# Predictions of a model fitted to DFT for real and hypothetical materials

the MgSiN2(100)–Ga(010) interface was studied in ML-r2SCAN+rVV10 (remark: this method failed a lab check), where its interfacial cleavage energy equals 1.82 J/m^2.

Within ML-r2SCAN+rVV10, the MoB(110)–La(111) interface (remark: this method failed a lab check) is found to have an interfacial cleavage energy of 3.12 J/m^2.

the NbC(110)–Ni(111) interface was studied in ML-r2SCAN+rVV10 (remark: this method failed a lab check), where its interfacial cleavage energy equals 4.41 J/m^2.

the Sr-terminated SrHfO3(101)–Pt3Sn(111) interface was studied in ML-r2SCAN+rVV10 (remark: this method failed a lab check), where its interfacial cleavage energy equals 1.21 J/m^2.